Estimated by a model fitted to DFT

crystal & method & remark & W_sep [J/m^2] \\
\hline
Pnma ZrGe(001) on Pm-3m KMgH3(100) & ML-r²SCAN+rVV10 & this method failed a lab check: work of separation & 0.58 \\
P6/mmm NbAu2(10-10) on Fd-3m PrPt2(100) & ML-r²SCAN+rVV10 & - & 3.98 \\
tetragonal Pt3Ge(101) on top of monoclinic Pt3Si(11-1) & ML-r²SCAN+rVV10 & - & 3.52 \\
P6/mmm YGa2(10-11) on Pm-3m HfRu(100) & ML-r²SCAN+rVV10 & - & 3.62 \\
TiAl(101) on C-ended WC(0001) (tungsten carbide structure) & ML-r²SCAN+rVV10 & this method has passed no lab check, and failed one on pairs that react & 7.76 \\
R-3c Al2O3(0001) on P-3m1 Ge2Sb2Te5(0001) & ML-r²SCAN+rVV10 & - & 0.41 \\
C15 MgCu2(100) on top of δ-Ni2Si(001) & ML-r²SCAN+rVV10 & - & 3.32 \\
CsCl-type LiTl(110) on top of δ-Ni2Si(101) & ML-r²SCAN+rVV10 & - & 2.07 \\
bcc Mo(100) on top of β′-NbRu(110) & ML-r²SCAN+rVV10 & - & 5.23 \\
Pm-3m TmMg(110) on P-3m1 Ti2O(01-11) & ML-r²SCAN+rVV10 & - & 2.45 \\
body-centered tetragonal In(001) on top of pyrite-type PtAs2(110) & ML-r²SCAN+rVV10 & this method failed a lab check: work of separation & 1.82 \\
P-3m1 Co2AlSi2(11-20) on Pnma SrSnO3(001) & ML-r²SCAN+rVV10 & this method failed a lab check: work of separation & 1.88 \\
cubic Ca(100) on top of cubic YPd3(100) & ML-r²SCAN+rVV10 & - & 2.85 \\
orthorhombic Cr3C2(001) on top of tetragonal Hf3Si2(100) & ML-r²SCAN+rVV10 & - & 4.08 \\
I222 Ag2BaSnS4(010) on I41/amd TiO2(101) & ML-r²SCAN+rVV10 & - & 0.33 \\
Fm-3m LaS(100) on Pnma NiSi(011) & ML-r²SCAN+rVV10 & - & 1.88 \\
tetragonal WSi2(001) on top of cubic PbS(100) & ML-r²SCAN+rVV10 & this method failed a lab check: work of separation & 1.22 \\
orthorhombic YGe3(010) on top of monoclinic CoGe(001) & ML-r²SCAN+rVV10 & - & 3.22 \\
tetragonal YPO4(110) on top of 4H SiC(10-10) & ML-r²SCAN+rVV10 & - & 1.21 \\
hexagonal NbAu2(10-11) on top of A15 Nb3Au(100) & ML-r²SCAN+rVV10 & - & 3.66 \\
tetragonal TiSb2(112) on top of L12 HfIr3(100) & ML-r²SCAN+rVV10 & - & 3.97 \\
Al(001) coating on layered boron nitride-structured BN(0001) & ML-r²SCAN+rVV10 & this method failed its lab check & 0.3 \\
P6/mmm ThIr5(11-21) on Pnma SrCaSi(100) & ML-r²SCAN+rVV10 & this method failed a lab check: work of separation & 2.5 \\
R32 Ni3Se2(11-20) on Pm-3m SrHg(100) & ML-r²SCAN+rVV10 & - & 2.27 \\